Estimates from a network trained on simulations for real and hypothetical materials (not first-principles results)

formula, space group, method, interband ε2 (1.25 eV)
ScHfCu2, Fm-3m, ML-r2SCAN, 15
Au2SiY2, No. 136, ML-r2SCAN, 32
Co4RhV5, No. 123, ML-r2SCAN, 30
GePd, No. 225, ML-r2SCAN, 28
Ag3Al29Ga18Pd, No. 139, ML-r2SCAN, 74
Co2GeTe5, C2/m, ML-r2SCAN, 22
Bi14SnTh, No. 38, ML-r2SCAN, 56
Ba3ZnIn6Cu9Pd3, C2/m, ML-r2SCAN, 26
Cu6La3PtRhZr3, No. 187, ML-r2SCAN, 31
InRuZr2, No. 123, ML-r2SCAN, 30
Au4PdY2Zn, No. 123, ML-r2SCAN, 22
CoN2Th, No. 38, ML-r2SCAN, 8
BTe2Y5, No. 55, ML-r2SCAN+rVV10, 18
AgGeSc2, No. 11, ML-r2SCAN, 22
Lu4Sc4Sr3, No. 71, ML-r2SCAN+rVV10, 25
In5Sr4V, No. 123, ML-r2SCAN, 23
Ge3PtSr2, No. 25, ML-r2SCAN, 14
Fe5Pt6Zr, No. 65, ML-r2SCAN, 27
BiTe2Y, No. 166, ML-r2SCAN+rVV10, 3.3
MnPtSrZn2, No. 44, ML-r2SCAN, 29
In4La2MnRh, No. 38, ML-r2SCAN, 27
InTe5Ti6, No. 71, ML-r2SCAN, 20
AlBa2, No. 63, ML-r2SCAN, 19
Al6MgZn2, No. 12, ML-r2SCAN, 39